Output of a DFT surrogate for possibly hypothetical materials.

Calculations on the (100) surface of Nb7V3C5O2 (Fmm2) with ML-r2SCAN yield a vacuum work function of 3.66 eV.

With ML-r2SCAN, we obtain for ZrCoCa3O6 (R-3c) a compression modulus of 123 GPa.

Calculations on neutral V_Ce in WZnCeNaO6 (P21) (Ce-rich limit) with ML-r2SCAN+U yield a formation enthalpy of 6.81 eV.

Calculations on Lu2YC (P63mc) with ML-r2SCAN yield a predicted band gap Eg of 0.00 eV.

With ML-r2SCAN, we obtain for MgNi4Zn (Cmmm) a predicted band gap Eg of 0.00 eV.

With ML-r2SCAN, we obtain for glassy Fe-Ni-B-Ta (18 at.% Ni, 12 at.% B and 10 at.% Ta, balance Fe) (remark: a learned potential made the glass) an E_form of 0.04 eV per atom.

Calculations on KNa2Tl3Cl6 (C2/m) with ML-r2SCAN+rVV10 yield an average electron effective mass of 0.58 m_e.

Calculations on Al4Cu2Pd (I4/mmm) with ML-r2SCAN yield a compression modulus of 128 GPa.

With ML-r2SCAN, we obtain for a Re3Mg gate electrode on amorphous Al2O3 (remark: a learned potential made the glass) a rigid work of separation of 2.01 J/m².

With ML-r2SCAN, we obtain for SrTePt2CS4 (P21/m) a low-frequency dielectric constant of 14.4.

With ML-r2SCAN+rVV10, we obtain for CuCd2O2Cl2 (I4/mmm) (T = 300 K) an isotopically pure κph of 4.2 W/(m·K).

Calculations on AuPbAg2Nb4Tb(100) surface (Cmc21) with ML-r2SCAN yield a r2SCAN Ead(NH3) of -1.02 eV.

With ML-r2SCAN, we obtain for Y3Al12Ge6Ir2Ru (P3m1) a bare plasma frequency ωpl of 3.03 eV.

Calculations on V2Te2O9(010) surface (Fdd2) with ML-r2SCAN+rVV10 yield a surface energy σ of 0.53 J/m².

With ML-r2SCAN, we obtain for Na5K2(0001) surface (R-3m) a vacuum work function of 2.45 eV.

Calculations on a Nb3Ga gate electrode on amorphous Al2O3 with ML-r2SCAN (remark: a learned potential made the glass; this method failed a lab check) yield a Φm,eff of 3.98 eV.

With ML-r2SCAN+rVV10 with HSE06 band edges, we obtain for a TaSe2 contact to 1L GaTe (remark: this method failed a lab check) a φBn of 1.66 eV.

With ML-r2SCAN with HSE06 band edges, we obtain for In_Cd in Suzuki phase CdNa6Cl8 (remark: further charges may be stable) a trap level Et − Ev (0/1+) of 3.79 eV.

Calculations on a film of TaPd3 on InGaP2(001) with ML-r2SCAN yield an interface energy E_int of 0.43 J/m².

Calculations on CdPrPSe (P3m1) with ML-r2SCAN+rVV10 yield an average electron effective mass of 0.59 m_e.

Calculations on Nd on Ba's site in Ba3SiS5 (Pnma) with an ML model of the study of a defect (r2SCAN+rVV10, against HSE06's band edges, with one trapped carrier's self-interaction removed) (remark: further charges may be stable) yield a ΔHf of the defect at EF = E_VBM + Eg/2 in its most favorable growth limit of 0.15 eV.

Calculations on amorphous Zr48Sc44Sr8 oxide with ML-r2SCAN (remark: a learned potential made the glass) yield a static dielectric constant ε0 of 21.4.

Calculations on CdNi2Nd2 (P4/mbm) with ML-r2SCAN (remark: without LO-TO splitting) yield an ω_max(Γ) of 174 cm-1.

With ML-r2SCAN, we obtain for barium silicon tantalum lanthanum oxide glass (Si/(Ba+Si+Ta+La) = 0.21, Ta/(Ba+Si+Ta+La) = 0.11, La/(Ba+Si+Ta+La) = 0.06) (remark: a learned potential made the glass) a static dielectric constant ε0 of 14.8.